Approximate values: calculated results with some random noise added.

We report the approximate r2SCAN+rVV10 with HSE06 band edges valence band step from LaOCl to In₂Se₃-tet for a LaOCl/In2Se3-tet heterobilayer (remark: this method failed a lab check: barrier for holes) as about 2.26 eV.
For a system consisting of a ZrSeS/WS₂ heterobilayer (remark: this method failed a lab check: barrier for holes), the approximate r2SCAN+rVV10 with HSE06 band edges valence band step from ZrSeS to WS₂ is about 0.4 eV.
We report the approximate r2SCAN+rVV10 with HSE06 band edges valence band step from WSeS to phosphorene for a WSeS/phosphorene heterobilayer (remark: this method failed a lab check: barrier for holes) as 0.33 eV.
Entry for a HfS₃/HfS₂ heterobilayer (remark: this method failed a lab check: barrier for holes): approximate r2SCAN+rVV10 with HSE06 band edges valence band step from HfS₃ to HfS₂ = -0.02 eV.
Using approximate r2SCAN+rVV10 with HSE06 band edges, we find that the valence band step from LaOBr to ZrSeS for a LaOBr/ZrSeS heterobilayer (remark: this method failed a lab check: barrier for holes) is about 1.78 eV.
The approximate r2SCAN+rVV10 with HSE06 band edges valence band step from Mo₀.₇₅W₀.₂₅S₂ to ZrS₂ for Mo0.75W0.25S2 on ZrS2 (remark: this method failed a lab check: barrier for holes) is about -0.59 eV.
Estimated valence band step from HfSe₃ to MoS₂ for a HfSe₃/MoS₂ heterobilayer (remark: this method failed a lab check: barrier for holes) (approximate r2SCAN+rVV10 with HSE06 band edges): about -0.9 eV.
Using approximate r2SCAN+rVV10 with HSE06 band edges, we find that the valence band step from LaOBr to YOBr for a LaOBr/YOBr heterobilayer (remark: this method failed a lab check: barrier for holes) is -0.30 eV.
Approximate r2SCAN+rVV10 with HSE06 band edges puts the valence band step from Mo₀.₇₅W₀.₂₅Te₂ to WS₂ for Mo0.75W0.25Te2 on WS2 (remark: this method failed a lab check: barrier for holes) at about -0.94 eV.
Evaluating the valence band step from ZrSeS to HfS₃ for ZrSeS on HfS3 (remark: this method failed a lab check: barrier for holes) with approximate r2SCAN+rVV10 with HSE06 band edges gives about -0.03 eV.
Turning to a MoTeSe/WSeTe heterobilayer (remark: this method failed a lab check: barrier for holes), the approximate r2SCAN+rVV10 with HSE06 band edges valence band step from MoTeSe to WSeTe amounts to 0.7 eV.
System: LaOBr on HfSSe (remark: this method failed a lab check: barrier for holes); functional: approximate r2SCAN+rVV10 with HSE06 band edges; valence band step from LaOBr to HfSSe: about 1.64 eV.
The approximate r2SCAN+rVV10 with HSE06 band edges data give the valence band step from In₂Se₃-tet to MoSeTe for an In2Se3-tet/MoSeTe heterobilayer (remark: this method failed a lab check: barrier for holes) as 0.6 eV.
